Estimates, from a fitted model

compound | ML-estimated total thermal conductivity [W/(m K)]
B$_2$O$_{14}$SrV$_4$ 2.64
Bi0.95Nd0.05Br3 0.385
SrSe$_2$F$_{10}$ 0.80
Ga$_{0.95}$Sb$_{0.05}$ (gallium antimonide) 30.2
PdP$_{10}$ (palladium phosphide) 5.7
CsLaCdSe$_3$ (cesium lanthanum cadmium selenide) 0.73
AgGa$_{0.94}$Te$_{0.06}$Yb$_2$ 13.9
BaGa$_2$GeTe$_6$ 0.64
K$_3$BiTeS$_2$ 0.63
Nb$_2$PdS$_6$ (niobium palladium sulfide) [C2/m, no. 12] 12.6
V$_2$Mn$_2$PbO$_8$ (vanadium manganese lead oxide) 1.67
BiPPbO$_5$ [C2/m, no. 12] 1.36
GdNi4Pt0.2Cu0.8 26.3
PrNiSb (praseodymium nickel antimonide) 7.3
W$_{0.99}$S$_{0.01}$O$_3$ 7.9
CaWSe$_4$ (calcium tungsten selenide) [I4$_1$/a, no. 88] 1.52
Eu(HF)(BF$_4$)$_2$F 2.07
LiBiTe$_2$ (lithium bismuth telluride) [Fm$\bar{3}$m, no. 225] 0.71
Ga$_{0.96}$Er$_{0.04}$BO$_3$ 10.0
Ru$_{0.08}$Nb$_{1.92}$O$_5$ (ruthenium niobium oxide) 3.10
Hf$_3$Sb$_4$Se$_3$ 7.3
BiSbS3 0.79
Sr$_2$CS$_4$ 1.47
GeAg$_3$P$_7$ [P2$_1$/m, no. 11] 1.54
BaAg$_2$PbSe$_4$ (barium silver lead selenide) 0.436
MgSi0.4Ge0.6N2Yb0.02O0.03 11.9
Ti$_2$NbS (titanium niobium sulfide) 15.8
KCaF$_3$ (potassium calcium fluoride) 4.44
Nb$_3$IO$_7$ 2.42
Li$_2$CBrF$_5$ 1.21
Zr0.92Y0.08O1.926 3.55
S$_4$SbAg$_3$ 0.487